orthorhombic CuLaCaSe2S (Cmcm), (001) facet | ML-r2SCAN+rVV10 | ionization energy: 5.05 eV
MgEr12S19 (P63/mmc), (10-10) surface | ML-r²SCAN (remark: 4f levels left out) | ionization energy: 5.65 eV
orthorhombic Er3InS6 (erbium indium sulfide) (Pnnm), (100) facet | ML-r2SCAN+rVV10 (remark: 4f levels left out) | ionization energy: 6.11 eV
Li2MoN2 (P63/mmc), (0001) surface | ML-r²SCAN | ionization energy: 2.26 eV
Li4Cu2SbAsS8 (P-4), (112) surface | ML-r²SCAN | ionization energy: 5.38 eV
CoRh2O4 (Pnma), (101) surface | ML-r2SCAN+U | ionization energy: 4.92 eV
K3HSe2O8 (C2/m), (10-3) surface | ML-r²SCAN | ionization energy: 6.87 eV
Fr2RbPoF (Imma), (001) surface | ML-r²SCAN | ionization energy: 2.61 eV